At the ML-r2SCAN+rVV10 level, CaBi2ZrS6 (C2/m) shows an E(VB) − E(VB−1) of 0.210 eV.
At the ML-r2SCAN+rVV10 level, Bi2NiCl12 (P-1) shows an E(VB) − E(VB−1) of 0.026 eV.
According to ML-r2SCAN meta-GGA, Tb2MgSnO6 (C2/c) has an E(VB) − E(VB−1) of 0.094 eV.
According to ML-r2SCAN meta-GGA, RbCsSb2O4 (C2) has an E(VB) − E(VB−1) of 0.882 eV.
At the ML-r2SCAN meta-GGA level, Rb3CaCd2F9 (P-3m1) shows an E(VB) − E(VB−1) of 0.002 eV.
At the ML-r2SCAN meta-GGA level, zinc ultraphosphate (ZnP4O11) (P2_1/c) shows an E(VB) − E(VB−1) of 0.001 eV.
According to ML-r2SCAN meta-GGA, AgZnAlF6 (P-31c) has an E(VB) − E(VB−1) of 0.001 eV.
At the ML-r2SCAN+rVV10 level, K3BaNp3H6F26 (C2/c) shows an E(VB) − E(VB−1) of 0.000 eV.